ORh₄Ge₂ (space group P4₂/mnm, tetragonal) by ML-r2SCAN (remark: without LO-TO splitting) → highest phonon wavenumber at q = 0 (without LO–TO splitting) 420 cm⁻¹
Na₅Mn₂ScF₁₂ (space group Pm, monoclinic) by ML-r2SCAN+U (remark: without LO-TO splitting) → highest phonon wavenumber at q = 0 (without LO–TO splitting) 522 cm⁻¹
BaErCoS₃ (space group R3m, rhombohedral) by ML-r2SCAN (remark: without LO-TO splitting) → highest phonon wavenumber at q = 0 (without LO–TO splitting) 339 cm⁻¹
Cu₂MgO₃ (space group Pmmn, orthorhombic) by ML-r2SCAN+U+rVV10 (remark: without LO-TO splitting) → highest phonon wavenumber at q = 0 (without LO–TO splitting) 604 cm⁻¹
BaMn(CO₃)₂ (space group P4̄2m, tetragonal) by ML-r2SCAN+U (remark: without LO-TO splitting) → highest phonon wavenumber at q = 0 (without LO–TO splitting) 1456 cm⁻¹
LaTiTa3O11 (space group C2) by ML-r2SCAN (remark: without LO-TO splitting) → highest phonon wavenumber at q = 0 (without LO–TO splitting) 891 cm⁻¹
LuB3O6 (space group Ibam) by ML-r2SCAN (remark: without LO-TO splitting) → highest phonon wavenumber at q = 0 (without LO–TO splitting) 1414 cm⁻¹
PbF₄ (space group I4/mmm, tetragonal) by ML-r2SCAN+rVV10 (remark: without LO-TO splitting) → highest phonon wavenumber at q = 0 (without LO–TO splitting) 586 cm⁻¹